Predictions of a model fitted to DFT for possibly hypothetical materials:

film of Hf5Sn3 on GaN(10-10) by ML-r2SCAN -> interface energy 0.04 J/m^2